Estimates for ideal, clean interfaces

When a Zr2Si(101)/RbO(013) junction is calculated with ML-predicted r²SCAN+rVV10 (remark: this method failed a lab check: work of separation), the W_sep is 0.71 J m-2.

We ran ML-predicted r²SCAN+rVV10 on an InTe(110)/Mo2GaC(0001) junction and found that its W_sep is 2.83 J m-2.

We ran ML-predicted r²SCAN+rVV10 on a Si3Ge(110) [diamond structure (100)]/LaTaO4(100) junction and found that its W_sep is 1.3 J m-2.

We ran ML-predicted r²SCAN+rVV10 on a La2O2S(0001)/CuCrO2(1-102) junction and found that its W_sep is 1.24 J m-2.

We ran ML-predicted r²SCAN+rVV10 on a Ra(110)/CuInTe2(110) junction (remark: this method failed a lab check: work of separation) and found that its W_sep is 1.21 J m-2.

When TiAl(101) in contact with MgB2(10−11) is calculated with ML-predicted r²SCAN+rVV10 (remark: this method has passed no lab check, and failed one on pairs that react), the W_sep is 3.4 J m-2.

When Cmcm Zr3AlN(001) on P-3m1 Hf2N2S(0001) is calculated with ML-predicted r²SCAN+rVV10 (remark: this method failed a lab check: work of separation), the W_sep is 2.55 J m-2.

We ran ML-predicted r²SCAN+rVV10 on an YPt3(100)/AlAs(110) junction (remark: this method failed a lab check: work of separation) and found that its W_sep is 3.3 J m-2.

When P63/mcm Nb5N6(0001) on P-3m1 CaMg2N2(0001) is calculated with ML-predicted r²SCAN+rVV10 (remark: this method failed a lab check: work of separation), the W_sep is 1.96 J m-2.

We ran ML-predicted r²SCAN+rVV10 on Pnnm FeP2(001) on C2/c Nb2O5(100) and found that its W_sep is 1.74 J m-2.

When a NbPd3(101)/YAg(111) junction is calculated with ML-predicted r²SCAN+rVV10, the W_sep is 3.37 J m-2.

We ran ML-predicted r²SCAN+rVV10 on a HoHg(110)/Fe3Al2Si4(001) junction and found that its W_sep is 2.74 J m-2.

We ran ML-predicted r²SCAN+rVV10 on a Ca2Ga2O5(010)/ZnPtF6(01-12) junction and found that its W_sep is 1.4 J m-2.

We ran ML-predicted r²SCAN+rVV10 on a NaBr(100)/Ag2SO4(001) junction and found that its W_sep is 0.51 J m-2.

We ran ML-predicted r²SCAN+rVV10 on a HoTe(100)/MgB2(10-11) junction and found that its W_sep is 1.3 J m-2.

We ran ML-predicted r²SCAN+rVV10 on a K2Te(110)/BP(110) junction and found that its W_sep is 0.58 J m-2.